Estimated by a model fitted to DFT

Calculations on CsCl-type YbIn(110) on a hexagonal LiO(11-20) substrate with ML-estimated r²SCAN+rVV10 (remark: this method failed a lab check: work of separation) yield a work of interfacial separation of 3.6 J m-2.
With ML-estimated r²SCAN+rVV10, we obtain for P-31m Ta2N(10-10) on P-3m1 Ta2C(10-10) a work of interfacial separation of 5 J m-2.
Calculations on C15 YPt2(111) on a cubic ZrIr3(111) substrate with ML-estimated r²SCAN+rVV10 yield a work of interfacial separation of 4.1 J m-2.
With ML-estimated r²SCAN+rVV10, we obtain for cubic Co2MnSi(110) on a tetragonal CaO2(001) substrate (remark: this method failed a lab check: work of separation) a work of interfacial separation of 3.4 J m-2.
With ML-estimated r²SCAN+rVV10, we obtain for Fm-3m DyH2(111) on P-3m1 SiTe2(0001) a work of interfacial separation of 1.7 J m-2.
Calculations on CsCl-type LiTl(100) on a rhombohedral B(01-12) substrate with ML-estimated r²SCAN+rVV10 (remark: this method failed a lab check: work of separation) yield a work of interfacial separation of 2.3 J m-2.
With ML-estimated r²SCAN+rVV10, we obtain for rhombohedral Ti8C5(01-12) on an orthorhombic Sc2S3(001) substrate (remark: this method failed a lab check: work of separation) a work of interfacial separation of 1.4 J m-2.
Calculations on P21/c Co2Al9(011) on Pmc21 AlGaN2(010) [wurtzite (10-10)] with ML-estimated r²SCAN+rVV10 (remark: this method failed a lab check: work of separation) yield a work of interfacial separation of 2.4 J m-2.
Calculations on CsCl-type SmRh(110) on a hexagonal Ho(10-10) substrate with ML-estimated r²SCAN+rVV10 yield a work of interfacial separation of 2.8 J m-2.
With ML-estimated r²SCAN+rVV10, we obtain for Pnnm CuSe2(010) on Fm-3m LaSe(100) a work of interfacial separation of 1.7 J m-2.
Calculations on P63/mmc Cd(0001) on Pnma K2SO4(100) with ML-estimated r²SCAN+rVV10 (remark: this method failed a lab check: work of separation) yield a work of interfacial separation of 0.3 J m-2.
Calculations on orthorhombic Nb3B4(001) on an orthorhombic V6Si5(011) substrate with ML-estimated r²SCAN+rVV10 yield a work of interfacial separation of 4.4 J m-2.
With ML-estimated r²SCAN+rVV10, we obtain for rutile RuO2(110) on a cubic BaO(100) substrate (remark: this method failed a lab check: work of separation) a work of interfacial separation of 1 J m-2.
Calculations on rhombohedral Bi4Se3(0001) on a rhombohedral ZnTiO3(0001) substrate with ML-estimated r²SCAN+rVV10 (remark: this method failed a lab check: work of separation) yield a work of interfacial separation of 0.5 J m-2.
Calculations on orthorhombic NbB(010) on an orthorhombic ZnSb(010) substrate with ML-estimated r²SCAN+rVV10 (remark: this method failed a lab check: work of separation) yield a work of interfacial separation of 2.7 J m-2.
With ML-estimated r²SCAN+rVV10, we obtain for the Ca-terminated CaTiO3(010)–CuZn(110) interface (remark: this method failed a lab check: a work of adhesion's change between two substrates) a work of separation (WoS) of 0.9 J m-2.
Calculations on hexagonal WN(10-12) on a cubic Ca(111) substrate with ML-estimated r²SCAN+rVV10 yield a work of interfacial separation of 2.5 J m-2.
Calculations on Fm-3m Pb(110) on P-3m1 MgCl2(0001) with ML-estimated r²SCAN+rVV10 (remark: this method failed a lab check: work of separation) yield a work of interfacial separation of 0.2 J m-2.
With ML-estimated r²SCAN+rVV10, we obtain for cubic FeCo(110) on a trigonal Ac2O3(0001) substrate (remark: this method failed a lab check: work of separation) a work of interfacial separation of 1.5 J m-2.
With ML-estimated r²SCAN+rVV10, we obtain for triclinic Bi4O7(010) on a trigonal CaCd2As2(0001) substrate a work of interfacial separation of 0.7 J m-2.
With ML-estimated r²SCAN+rVV10, we obtain for orthorhombic SrSn(111) on an orthorhombic Sb2S3(101) substrate (remark: this method failed a lab check: work of separation) a work of interfacial separation of 0.8 J m-2.
With ML-estimated r²SCAN+rVV10, we obtain for orthorhombic Nb3B4(001) on a tetragonal BaTe2(101) substrate (remark: this method failed a lab check: work of separation) a work of interfacial separation of 2.5 J m-2.
With ML-estimated r²SCAN+rVV10, we obtain for the MoN(10−10)–Ca(001) interface (remark: this method has passed no lab check, and failed one on pairs that react) a work of separation (WoS) of 2.2 J m-2.
Calculations on the RuO2(101)–Sn(100) interface with ML-estimated r²SCAN+rVV10 (remark: this method has passed no lab check, and failed one on pairs that react) yield a work of separation (WoS) of 1.5 J m-2.
With ML-estimated r²SCAN+rVV10, we obtain for tetragonal Co2B(101) on a fcc Rh(100) substrate a work of interfacial separation of 4.8 J m-2.
Calculations on antifluorite Ir2P(110) on a bcc Ta(111) substrate with ML-estimated r²SCAN+rVV10 yield a work of interfacial separation of 5.6 J m-2.
Calculations on tetragonal CuAl2(211) on a hexagonal Pm(0001) substrate with ML-estimated r²SCAN+rVV10 yield a work of interfacial separation of 2.7 J m-2.
Calculations on tetragonal CoPt(101) on a hexagonal BeO(11-20) substrate with ML-estimated r²SCAN+rVV10 (remark: this method failed a lab check: work of separation) yield a work of interfacial separation of 0.7 J m-2.
With ML-estimated r²SCAN+rVV10, we obtain for Pnma MoO3(100) on R-3m RbLaO2(0001) a work of interfacial separation of 0.6 J m-2.
With ML-estimated r²SCAN+rVV10, we obtain for L12 NbIr3(100) on a monoclinic CuAl(001) substrate a work of interfacial separation of 5.8 J m-2.
Calculations on P4/mmm NbRu(110) on Cmcm HfTe5(021) with ML-estimated r²SCAN+rVV10 yield a work of interfacial separation of 2.2 J m-2.
With ML-estimated r²SCAN+rVV10, we obtain for AgMg(110) on MoO2(100) (tugarinovite structure) (remark: this method has passed no lab check, and failed one on pairs that react) a work of separation (WoS) of 1.7 J m-2.